Formula & Theory & Remark & Result \\
\hline
a-Al$_{2}$O$_{3}$/SiGe heterojunction & ML-r2SCAN with hybrid band edges & a learned potential made the glass; this method failed a lab check & conduction band offset (Al$_{2}$O$_{3}$ relative to SiGe) 2.07 eV \\
amorphous B0.7Al0.3O1.5 on GaN & ML-r2SCAN with hybrid band edges & a learned potential made the glass; this method failed a lab check & conduction band offset (B$_{0.7}$Al$_{0.3}$O$_{1.5}$ relative to GaN) 4.30 eV \\
a-Ho$_{0.8}$Hf$_{0.2}$O$_{1.6}$/single-layer WS$_{2}$ heterojunction & ML-r2SCAN with hybrid band edges & a learned potential made the glass; this method failed a lab check; 4f levels left out & conduction band offset (Ho$_{0.8}$Hf$_{0.2}$O$_{1.6}$ relative to WS$_{2}$) 2.96 eV \\
amorphous Zr0.7Hf0.3O1.71N0.19 on monolayer MoS2 & ML-r2SCAN with hybrid band edges & a learned potential made the glass; this method failed a lab check & conduction band offset (Zr$_{0.7}$Hf$_{0.3}$O$_{1.71}$N$_{0.19}$ relative to MoS$_{2}$) 1.81 eV \\